Machine-learning estimates, not calculations

1. I4/mmm MoSi2(001) on Im-3m W(111): surrogate r2SCAN+rVV10 work of interfacial separation 4.65 J/m^2
2. orthorhombic FeB (001)/cubic TiN (100) interface: surrogate r2SCAN+rVV10 work of interfacial separation 2.48 J/m^2
3. orthorhombic NiGe (001)/B2 TiRe (110) interface: surrogate r2SCAN+rVV10 work of interfacial separation 3.95 J/m^2
4. CsCl-type NdCd (110)/hexagonal Nb3S4 (10-10) interface: surrogate r2SCAN+rVV10 work of interfacial separation 1.91 J/m^2
5. face-centered cubic Ni (100)/rhombohedral Al2O3 (0001) interface: surrogate r2SCAN+rVV10 (remark: this method failed a lab check: work of separation) work of interfacial separation 1.52 J/m^2
6. cubic ScPt (110)/tetragonal CuAl2 (110) interface: surrogate r2SCAN+rVV10 work of interfacial separation 2.65 J/m^2
7. orthorhombic Ti6Ge5 (110)/cubic LaRu2 (111) interface: surrogate r2SCAN+rVV10 work of interfacial separation 3.11 J/m^2
8. cubic ErSb (100)/monoclinic Hf2Te (001) interface: surrogate r2SCAN+rVV10 work of interfacial separation 0.93 J/m^2